Neural-network predictions (not first-principles results).

Calculations on Cu4Sn2Te5 (R-3m) with ML-r²SCAN+rVV10 yield a plasma frequency of 2.8 eV.
Calculations on a fluorine atom occupying an oxygen lattice site in Bi$_{2}$O$_{3}$ (Ia$\bar{3}$) (Δμ at the growth limit of lowest defect ΔH$_{f}$) with ML-r²SCAN with HSE06 band edges (remark: further charges may be stable) yield a formation energy with Fermi level in mid gap of -0.3 eV.
With ML-r²SCAN+rVV10, we obtain for RuAl(110)/CaO(110) (remark: this method failed a lab check) a work of separation of 1.8 J/m².
With ML-r²SCAN+rVV10, without spin-orbit coupling, over all directions, we obtain for LiVO3 (Cm) a mean electron mass of 6 electron masses.
Calculations on the (1 0 0) surface plane of Hf$_{4}$CuNi (P4$_{2}$/mnm) with ML-r2SCAN meta-GGA yield a surface energy of 2.2 J/m².
Calculations on Pm-3m NiAl(110) on P63mc AlN(11-20), fit 3 with ML-r²SCAN+rVV10 (remark: this method failed a lab check) yield a work of separation of 1.8 J/m².
With an ML model of a dielectric-dependent hybrid with spin–orbit coupling, we obtain for BiGaO$_{3}$/NaSb$_{0.75}$Ta$_{0.25}$O$_{3}$, coherently strained to (001)-oriented SrTiO$_{3}$ (remark: this method failed a lab check) a hole barrier from the first layer into the second of 1.6 eV.
Calculations on MgRh/Ga$_{2}$AsP(001) with ML-r²SCAN with HSE06 band edges (remark: this method failed a lab check) yield an electron barrier of 1.1 eV.
Calculations on Ba$_{6}$CaSn(BO$_{3}$)$_{6}$ (P3m1) with ML-r2SCAN meta-GGA yield a mean lattice thermal conductivity with one isotope of each element at 300 K by the Boltzmann equation in r2SCAN of 1.6 W/(m K).
With ML-r2SCAN meta-GGA, we obtain for amorphous Si41Ti32Y27 oxide (remark: a learned potential made the glass) a formation energy of -3.2 eV/atom.
Calculations on barium dissolved at low concentration in fcc Ru with ML-r2SCAN meta-GGA yield a heat of solution from its element of 5.7 eV.
With ML-r²SCAN+rVV10, we obtain for InLaTe$_{3}$ (R$\bar{3}$) (300 K) an isotopically pure lattice thermal conductivity of 0.7 W/(m K).
With ML-r2SCAN meta-GGA, we obtain for Sr$_{7}$Al$_{4}$GePd$_{4}$Au$_{3}$ (P$\bar{6}$2m) a predicted band gap of 0.0 eV.
With ML-r2SCAN meta-GGA, we obtain for Cs$_{10}$Ag$_{2}$Sn$_{5}$Au$_{3}$ (I$\bar{4}$2m) a mean lattice thermal conductivity with one isotope of each element at 300 K by the Boltzmann equation in r2SCAN of 0.24 W/(m K).
Calculations on the (0 2 1) surface plane of In$_{3}$Pb (Pmmn) with ML-r2SCAN meta-GGA yield a work function of 3.9 eV.
With ML-r²SCAN+rVV10, we obtain for Pt$_{7}$RhO$_{24}$ (P6$_{3}$mc) (remark: without LO-TO splitting) a top optical phonon of 812 cm⁻¹.
With ML-r²SCAN+rVV10 with HSE06 band edges, we obtain for interstitial tellurium in Ge$_{3}$TeO$_{2}$ (P3m1) (Δμ at the growth limit of lowest defect ΔH$_{f}$) (remark: further charges may be stable) a formation energy with Fermi level in mid gap of 2.5 eV.
With ML-r²SCAN+rVV10, we obtain for Cmcm CaTi$_{2}$O$_{4}$(001)/P6$_{3}$/mmc Nb$_{2}$GaC(0001) (remark: this method failed a lab check) a work of separation of 2.7 J/m².
Calculations on Zr$_{6}$CoGa$_{2}$ (P$\bar{6}$2m) with ML-r2SCAN meta-GGA yield a plasma frequency of 3.5 eV.
With ML-r²SCAN+rVV10 with HSE06 band edges, we obtain for I222 Ag$_{2}$BaSnS$_{4}$(001) on a P$\bar{4}$m2 Ga$_{2}$AsP(100) [zincblende (110)] substrate a valence offset (film less substrate) of 0.0 eV.
With ML-HSE06 with spin–orbit coupling, we obtain for Ga$_{0.875}$Al$_{0.125}$N/In$_{0.125}$Al$_{0.5}$Ga$_{0.375}$N, coherently strained to (0001)-oriented Mg$_{0.0625}$Zn$_{0.9375}$O (remark: this method failed a lab check) an electron barrier from the first layer into the second of 0.1 eV.
With ML-r²SCAN+rVV10, we obtain for the (1 2 1) surface plane of Mn(CO$_{3}$)(SO$_{4}$) (P2$_{1}$/m) (from the bulk band edges) an ionization potential of 8.6 eV.
Calculations on NaCrB2S5 (Pmc21) with ML-r2SCAN meta-GGA yield an electronic permittivity by r2SCAN of 5.8.
With ML-HSE06 with spin–orbit coupling, we obtain for InP$_{0.5625}$As$_{0.4375}$/MgTe$_{0.0625}$Se$_{0.9375}$, coherently strained to (001)-oriented InP (remark: this method failed a lab check) an electron barrier from the first layer into the second of 1.0 eV.